# ML estimates for materials that may not exist

When Bi<sub>3</sub>S in Cmcm is calculated with ML-r²SCAN, the root-mean-square Fermi velocity is 9 ×10⁵ m/s. We ran ML-r²SCAN on Ni<sub>9</sub>InGe<sub>2</sub> in P4/mmm and found that its root-mean-square Fermi velocity is 1.9 ×10⁵ m/s. We ran ML-r²SCAN on Zn12Ga16IrPd in Immm and found that its root-mean-square Fermi velocity is 7.5 ×10⁵ m/s. When Au<sub>2</sub>Ge<sub>3</sub> in P6<sub>3</sub>/mmc is calculated with ML-r²SCAN, the root-mean-square Fermi velocity is 9 ×10⁵ m/s. When BaIrO in P2<sub>1</sub>3 is calculated with ML-r²SCAN, the root-mean-square Fermi velocity is 2.7 ×10⁵ m/s. We ran ML-r²SCAN on Ca<sub>2</sub>Pd<sub>6</sub>AsB in R-3m and found that its root-mean-square Fermi velocity is 4.0 ×10⁵ m/s. When Sn2MnRu2 in Immm is calculated with ML-r²SCAN, the root-mean-square Fermi velocity is 4.4 ×10⁵ m/s. We ran ML-r²SCAN on Zr3AuGa3Ge2 in P-62m and found that its root-mean-square Fermi velocity is 2.8 ×10⁵ m/s. We ran ML-r²SCAN on La<sub>2</sub>RhAl in P2<sub>1</sub>/m and found that its root-mean-square Fermi velocity is 3.5 ×10⁵ m/s. When CaCd<sub>4</sub>F<sub>12</sub> in I4/mmm is calculated with ML-r²SCAN, the root-mean-square Fermi velocity is 1.7 ×10⁵ m/s. When Ti<sub>3</sub>Al<sub>10</sub>Au<sub>12</sub> in Pnnm is calculated with ML-r²SCAN, the root-mean-square Fermi velocity is 4.4 ×10⁵ m/s. We ran ML-r²SCAN on MgV<sub>8</sub>Sn<sub>2</sub>Rh<sub>4</sub>W<sub>6</sub> in P6<sub>3</sub>/m and found that its root-mean-square Fermi velocity is 2.3 ×10⁵ m/s. We ran ML-r²SCAN on SrLaY<sub>2</sub>Pt<sub>2</sub>Rh in Pmmm and found that its root-mean-square Fermi velocity is 4.3 ×10⁵ m/s. We ran ML-r²SCAN on Ca3Mg5 in P63/mmc and found that its root-mean-square Fermi velocity is 5.1 ×10⁵ m/s. We ran ML-r²SCAN on Sr<sub>3</sub>Ni<sub>2</sub>Ga<sub>4</sub> in C2/m and found that its root-mean-square Fermi velocity is 4.2 ×10⁵ m/s. We ran ML-r²SCAN on La<sub>5</sub>InBa<sub>4</sub> in P4/mmm and found that its root-mean-square Fermi velocity is 2.9 ×10⁵ m/s. We ran ML-r²SCAN on BaPtCu2 in R-3m and found that its root-mean-square Fermi velocity is 6.6 ×10⁵ m/s. When Y<sub>5</sub>NbVIrSe<sub>6</sub> in P2/m is calculated with ML-r²SCAN, the root-mean-square Fermi velocity is 2.6 ×10⁵ m/s. When LaScAs<sub>2</sub> in R-3m is calculated with ML-r²SCAN, the root-mean-square Fermi velocity is 5.2 ×10⁵ m/s. When CoCaZnCr in F-43m is calculated with ML-r²SCAN, the root-mean-square Fermi velocity is 4.5 ×10⁵ m/s. When Ca<sub>2</sub>CoSn<sub>3</sub> in Cm is calculated with ML-r²SCAN, the root-mean-square Fermi velocity is 3.3 ×10⁵ m/s. When Sr<sub>9</sub>Ga<sub>7</sub>Cu<sub>2</sub>Pt<sub>6</sub> in Cmcm is calculated with ML-r²SCAN, the root-mean-square Fermi velocity is 3.4 ×10⁵ m/s. When SrLaPt<sub>2</sub>As<sub>2</sub> in P-3m1 is calculated with ML-r²SCAN, the root-mean-square Fermi velocity is 7.6 ×10⁵ m/s. We ran ML-r²SCAN on BaCa<sub>2</sub>MgPt in P4/mmm and found that its root-mean-square Fermi velocity is 4.7 ×10⁵ m/s. When SrRuIn in P-6m2 is calculated with ML-r²SCAN+rVV10, the root-mean-square Fermi velocity is 4.9 ×10⁵ m/s. We ran ML-r²SCAN+rVV10 on Na<sub>3</sub>PaCr<sub>2</sub>Si<sub>2</sub>Rh<sub>2</sub>Se<sub>7</sub> in C2/m and found that its root-mean-square Fermi velocity is 2.5 ×10⁵ m/s. When BaNiZn2Sn in P4/mmm is calculated with ML-r²SCAN, the root-mean-square Fermi velocity is 4.7 ×10⁵ m/s. When Ba<sub>4</sub>NiGa<sub>12</sub> in Im-3m is calculated with ML-r²SCAN, the root-mean-square Fermi velocity is 5.6 ×10⁵ m/s. We ran ML-r²SCAN on IrMg<sub>2</sub>Al<sub>4</sub> in Cmmm and found that its root-mean-square Fermi velocity is 7.9 ×10⁵ m/s. When La<sub>3</sub>YMgSc<sub>8</sub>Se<sub>16</sub> in P1 is calculated with ML-r²SCAN, the root-mean-square Fermi velocity is 3.0 ×10⁵ m/s. We ran ML-r²SCAN on Ba3Lu2Al4Sn12 in Cmcm and found that its root-mean-square Fermi velocity is 4.9 ×10⁵ m/s. When Ca<sub>3</sub>Zn<sub>2</sub>Ge<sub>3</sub> in Cmcm is calculated with ML-r²SCAN, the root-mean-square Fermi velocity is 3.7 ×10⁵ m/s.